Calculated results with some random noise added

approximate HSE06 gives the Sc_Hf-Si_Hf complex in monoclinic HfO2 (remark: some electrons of Sc_Hf–Si_Hf(-3) may be the host's own) a -2/-3 thermodynamic level (from VBM) of 5.34 eV.
approximate HSE06 predicts that sulfur at a silicon site paired with a tin atom occupying a silicon site in silicon has a location of ε(+2/+1) above the valence band edge of 0.46 eV.
approximate HSE06 gives S occupying one O site adjacent to a single Hf atom replacing Si in low quartz (SiO2) a transition level for +1/0 relative to the VBM of 1.99 eV.